| compound | symmetry | functional | plasma energy [eV] |
|---|---|---|---|
| TaSi11Mo4Pd | #44 | ML-r²SCAN | 2.3 |
| MgVBi6Pd24 | #123 | ML-r²SCAN | 2.4 |
| Y2GaAl3 | #215 | ML-r²SCAN | 3.6 |
| Co5Si3 | Cmmm | ML-r²SCAN | 4.1 |
| ErTa3B2Ir2 | P3m1 | ML-r²SCAN | 3.4 |
| Mg6Mn6Fe2Pt5Au2 | P3m1 | ML-r²SCAN | 3.4 |
| Ta8Ge | R-3 | ML-r²SCAN | 3.0 |
| Ni2HfSb | #194 | ML-r²SCAN | 3.5 |
| Sc2Zn5Rh3 | #72 | ML-r²SCAN | 3.3 |
| C6ON2Se4F | #36 | ML-r2SCAN+rVV10 | 1.2 |
| Ti3Al4Cu4Rh | P31m | ML-r²SCAN | 2.2 |
| Zr3V3Cu2S2 | Cmcm | ML-r²SCAN | 2.4 |
| AlVS2 | #166 | ML-r²SCAN | 2.5 |
| La2RhAl7 | P-4m2 | ML-r²SCAN | 2.9 |
| Ti5Si4Rh6Au8 | #71 | ML-r²SCAN | 2.2 |
| MgLa8Co4 | #12 | ML-r²SCAN | 2.1 |
| Ba6Sr3Ga4Ni12Ge8 | #156 | ML-r²SCAN | 3.2 |
| Mg8AuGa2 | #141 | ML-r²SCAN | 4.7 |
| Ti6ZnBi2 | P-62m | ML-r²SCAN | 1.6 |
| PtZn2Ga | #12 | ML-r²SCAN | 6.1 |
| TiIn6Te | #123 | ML-r²SCAN | 4.0 |
| Hf4Sc6As3N3 | #47 | ML-r²SCAN | 3.1 |
| CaMg6Au6 | #14 | ML-r²SCAN | 5.0 |
| Pd2SnSi | #31 | ML-r²SCAN | 5.2 |